Approximate values from a learned model for real and hypothetical materials

| compound | method | remark | effective work function [eV] |
|---|---|---|---|
| crystalline Ti<sub>3</sub>Mo in contact with amorphous Al<sub>2</sub>O<sub>3</sub> | ML-r²SCAN | a learned potential made the glass; this method failed a lab check | 3.74 |
| largely disordered CaMn in contact with amorphous HfO<sub>2</sub> | ML-r²SCAN | a learned potential made the glass; this method failed a lab check | 3.30 |
| Lu<sub>3</sub>Mn in contact with amorphous HfO<sub>2</sub> | ML-r²SCAN | a learned potential made the glass; this method failed a lab check | 3.30 |
| largely disordered Pb<sub>3</sub>Zr in contact with amorphous HfO<sub>2</sub>, with 2 O/nm² at the interface | ML-r²SCAN | a learned potential made the glass; this method failed a lab check | 3.95 |
| Hf<sub>3</sub>Sr in contact with amorphous HfSiO<sub>4</sub> | ML-r²SCAN | a learned potential made the glass; this method failed a lab check | 3.63 |
| Os3Ti on amorphous HfSiO4 | ML-r²SCAN | a learned potential made the glass; this method failed a lab check | 4.40 |
| HfSi in contact with amorphous HfSiO<sub>4</sub>, with 7 O/nm² at the interface | ML-r²SCAN | a learned potential made the glass; this method failed a lab check | 4.12 |
| W<sub>3</sub>Ta in contact with amorphous SiO<sub>2</sub> | ML-r²SCAN | a learned potential made the glass; this method failed a lab check | 4.11 |
| crystalline Hf<sub>3</sub>AlN<sub>4</sub> in contact with amorphous ZrO<sub>2</sub>, with 4.5 O/nm² at the interface | ML-r²SCAN | a learned potential made the glass; this method failed a lab check | 3.67 |
| crystalline Ta3HfN4 on amorphous HfO2 with 2 O/nm² between them | ML-r²SCAN | a learned potential made the glass; this method failed a lab check | 4.98 |
| IrSr in contact with amorphous ZrO<sub>2</sub>, with 2 O/nm² at the interface | ML-r²SCAN | a learned potential made the glass; this method failed a lab check | 3.54 |
| Bi<sub>3</sub>Cu in contact with amorphous Al<sub>2</sub>O<sub>3</sub> | ML-r²SCAN | a learned potential made the glass; this method failed a lab check | 4.36 |
| MoTi in contact with amorphous SiO<sub>2</sub> | ML-r²SCAN | a learned potential made the glass; this method failed a lab check | 3.88 |
| largely disordered Tl3Al on amorphous ZrO2 | ML-r²SCAN | a learned potential made the glass; this method failed a lab check | 3.74 |
| Mn<sub>3</sub>Ta in contact with amorphous HfO<sub>2</sub>, with 7 O/nm² at the interface | ML-r²SCAN | a learned potential made the glass; this method failed a lab check | 4.41 |
| NbV in contact with amorphous HfO<sub>2</sub> | ML-r²SCAN | a learned potential made the glass; this method failed a lab check | 3.72 |